Compound, Space group, Case, Functional, Vacuum work function [eV]
LaHf (001) surface, No. 129, -, ML-r2SCAN+D4, 2.73
Fe₂AgPt (100) surface, No. 123, -, ML-DFT-r2SCAN, 4.26
Au₂HfGe (110) surface, No. 225, -, ML-DFT-r2SCAN, 4.64
ScRhTa3C5, I4mm, (110) surface, ML-DFT-r2SCAN, 3.94
Hf3Ti2Ir3, P63/mcm, (0001) surface, ML-DFT-r2SCAN, 3.62
Hf₂Ti₃C₄ (201) surface, No. 12, -, ML-DFT-r2SCAN, 3.51
GdIn2O4, R-3m, (01-15) surface, ML-DFT-r2SCAN, 3.75
Zr₅Be₁₃Ge₂ (512) surface, No. 71, -, ML-DFT-r2SCAN, 4.08